Neural-network predictions for materials that may not exist (not calculations)

K2Li3Hf2As3O16 (space group P31m), (0001) surface, from the bulk band edges / ML-HSE06 / valence band maximum below the vacuum level 6.99 eV
AcIBrF (415̄0) (space group R3m), from the bulk band edges / ML-r2SCAN+rVV10 / valence band maximum below the vacuum level 6.70 eV
Tl₂ThI₆ (110) (space group C2/c), from the bulk band edges / ML-HSE06 / valence band maximum below the vacuum level 6.41 eV
KCs₃PbO₄ (114) (space group P1̄), from the bulk band edges / ML-HSE06 / valence band maximum below the vacuum level 4.12 eV
Ca2SiB2O7 (space group P21), (001) surface, from the bulk band edges / ML-HSE06 / valence band maximum below the vacuum level 7.66 eV
Ni₂SnO₄ (100) (space group Fd3̄m), from the bulk band edges / ML-r2SCAN+U / valence band maximum below the vacuum level 6.76 eV
La₂SrMoO₆ (010) (space group P1̄), from the bulk band edges / ML-HSE06 / valence band maximum below the vacuum level 3.68 eV
ZnMn₃O₄ (102) (space group I4̄2m), from the bulk band edges / ML-HSE06 / valence band maximum below the vacuum level 5.35 eV
VTe (vanadium monotelluride) (space group P6₃/mmc), (0001) facet, from the bulk band edges / ML-HSE06 / valence band maximum below the vacuum level 5.47 eV
Ba(N₃)₂ (barium azide) (space group P2₁/m), (011) facet, from the bulk band edges / ML-HSE06 / valence band maximum below the vacuum level 6.97 eV
Bi₂Se₂(Se₂) (space group C2/m), (111̄) facet, from the bulk band edges / ML-r²SCAN / valence band maximum below the vacuum level 5.28 eV
Li4Ba3Si2N6 (space group C2/m), (10-1) surface, from the bulk band edges / ML-r²SCAN / valence band maximum below the vacuum level 1.81 eV
Sr₂MnW₂SeS₆ (001) (space group P2₁2₁2₁), from the bulk band edges / ML-HSE06 / valence band maximum below the vacuum level 5.15 eV
SrZr₄(PS₄)₆ (0001) (space group R3̄), from the bulk band edges / ML-r²SCAN / valence band maximum below the vacuum level 6.72 eV
NdCoO3 (space group Pnma), (001) surface, from the bulk band edges / ML-HSE06 (remark: 4f levels left out) / valence band maximum below the vacuum level 6.95 eV
SeS₇ (111̄) (space group C2/c), from the bulk band edges / ML-r²SCAN / valence band maximum below the vacuum level 5.79 eV